Machine-learning estimates, not calculations

compound & functional & remark & result \\
\hline
copper (111)/aluminium diboride-structured scandium diboride (101̄1) interface & surrogate r2SCAN+rVV10 & this method has passed no lab check, and failed one on pairs that react & work of separation (WoS) 3.1 J/m² \\
tetragonal tin (110) deposited on tetragonal CuAu (101) & surrogate r2SCAN+rVV10 & - & work of interfacial separation 1.8 J/m² \\
C15 YPt₂ (110) deposited on cubic LaZn (100) & surrogate r2SCAN+rVV10 & - & work of interfacial separation 3.3 J/m² \\
antimony (0001)/lithiophosphate-structured lithium phosphate (110) interface & surrogate r2SCAN+rVV10 & this method failed a lab check: a work of adhesion's change between two substrates & work of separation (WoS) 0.2 J/m² \\